trigonal Ta$_3$Au$_2$C$_2$ (tantalum gold carbide) [P-3m1, trigonal] was studied in ML-DFT (r2SCAN), where its ω$_p$ equals 4.51 eV. Nb2S [Pnnm] was studied in ML-r2SCAN, from the Fermi surface, where its average Drude plasma frequency equals 3.04 eV. monoclinic SrPt$_3$Si (strontium platinum silicide) [C2/m, monoclinic] was studied in ML-DFT (r2SCAN), where its ω$_p$ equals 3.61 eV. Within ML-DFT (r2SCAN), La2Nb6CoAs4 [Amm2] is found to have an ω$_p$ of 2.18 eV. Within ML-r2SCAN+rVV10, hexagonal Cs$_2$Zn$_3$Ga$_6$Mo$_3$As$_9$ [P-6m2, hexagonal] is found to have an ω$_p$ of 1.82 eV. Within ML-DFT (r2SCAN), orthorhombic LuNiGa$_4$ intermetallic [Cmcm, orthorhombic] is found to have an ω$_p$ of 4.84 eV. MnAl3 [Pnma] was studied in ML-DFT (r2SCAN), where its ω$_p$ equals 2.11 eV. monoclinic Ba$_7$Au$_4$P (barium gold phosphide) [Cm, monoclinic] was studied in ML-DFT (r2SCAN), where its ω$_p$ equals 1.44 eV. Within ML-DFT (r2SCAN), Sr4Al38IrPd18Rh [Pmm2] is found to have an ω$_p$ of 3.98 eV. triclinic Fe$_4$CoSb$_{16}$PdRu$_2$ [P1, triclinic] was studied in ML-DFT (r2SCAN), where its ω$_p$ equals 1.37 eV. Within ML-DFT (r2SCAN), Fe6In2Pt [C2/m] is found to have an ω$_p$ of 5.09 eV. Within ML-DFT (r2SCAN), tetragonal Ba$_2$Fe$_{27}$NiSn$_9$ intermetallic [P4$_2$/m, tetragonal] is found to have an ω$_p$ of 2.92 eV. Within ML-DFT (r2SCAN), rhombohedral Rb$_2$BaAu$_4$ intermetallic [R-3m, rhombohedral] is found to have an ω$_p$ of 1.86 eV. Within ML-DFT (r2SCAN), monoclinic La$_3$Co$_3$Bi intermetallic [P2$_1$/m, monoclinic] is found to have an ω$_p$ of 1.68 eV. Within ML-DFT (r2SCAN), NbW2CoB3 [Cmcm] is found to have an ω$_p$ of 3.48 eV. Ta8C3N2 [P-62m] was studied in ML-DFT (r2SCAN), where its Drude plasma frequency calculated with r2SCAN equals 3.31 eV. orthorhombic BaAu$_{10}$In intermetallic [Pmmm, orthorhombic] was studied in ML-DFT (r2SCAN), where its ω$_p$ equals 4.66 eV. Within ML-DFT (r2SCAN), monoclinic Zn$_7$Fe$_{14}$Pd$_5$ intermetallic [C2, monoclinic] is found to have an ω$_p$ of 4.24 eV. tetragonal Al$_5$V$_2$Zn$_4$Ni$_{15}$W$_6$ [P-42$_1$m, tetragonal] was studied in ML-DFT (r2SCAN), where its ω$_p$ equals 3.01 eV. LaRh2Pt9 [P21/m] was studied in ML-DFT (r2SCAN), where its ω$_p$ equals 3.34 eV. Nb14RhIr [Cmmm] was studied in ML-DFT (r2SCAN), where its ω$_p$ equals 5.39 eV. tetragonal Sr$_2$CaSn$_2$ intermetallic [P4/mbm, tetragonal] was studied in ML-DFT (r2SCAN), where its ω$_p$ equals 2.04 eV. CaAl5Si2PPd2Ru6 [P3m1] was studied in ML-DFT (r2SCAN), where its ω$_p$ equals 3.76 eV. Within ML-DFT (r2SCAN), rhombohedral Ti$_9$Pt$_2$C$_8$ (titanium platinum carbide) [R-3m, rhombohedral] is found to have an ω$_p$ of 2.95 eV.